Output of a DFT surrogate (not first-principles results)

ML-r2SCAN+rVV10 and r2SCAN run on tetragonal AgBiGeTe4 in I-4 finished: h⁺ polaron eff. mass = 0.47 mₑ
ML-r2SCAN+rVV10 and r2SCAN run on Na3YF6 in P21/c finished: h⁺ polaron eff. mass = 18.0 mₑ